{"formula": "Al1 Ba2 Ge1 N1", "sg": "#11", "case": "P incorporated on the N sublattice, in the growth environment that most promotes this defect", "xc": "ML-r2SCAN+rVV10 with HSE06 band edges", "remark": "further charges may be stable", "defect formation enthalpy with the Fermi energy at midgap [eV]": 1.03}
{"formula": "Fm-3m RbH(110) on F-43m InAs(110)", "xc": "ML-r2SCAN+rVV10", "remark": "this method failed a lab check", "W_sep [J/m^2]": 0.99}
{"formula": "cesium zirconium oxide Cs2Zr4O9", "sg": "#166", "xc": "ML-r2SCAN", "direction-averaged phonon thermal conductivity of the isotopically pure crystal at 300 K from the Boltzmann transport equation with r2SCAN [W/(m·K)]": 3.5}
{"formula": "GaIn4P5", "sg": "Imm2", "case": "Sb on Ga's site", "xc": "ML-r2SCAN with HSE06 band edges", "remark": "further charges may be stable", "(+/0) charge transition level above the VBM [eV]": 1.03}
{"formula": "MoFe3Nb8 intermetallic", "sg": "#123", "case": "(110) surface", "xc": "ML-r2SCAN", "E_vac − EF [eV]": 4.40}
{"formula": "amorphous B78Co22 oxide", "xc": "ML-r2SCAN+rVV10", "remark": "a learned potential made the glass", "formation energy per atom [eV/atom]": -2.37}
{"formula": "C14H8Cu2", "sg": "#14", "xc": "ML-r2SCAN+rVV10", "mh* [m0]": 3.7}
{"formula": "thallium barium iron oxide TlBa2FeO5", "sg": "#46", "xc": "ML-r2SCAN+U", "bulk modulus K [GPa]": 94}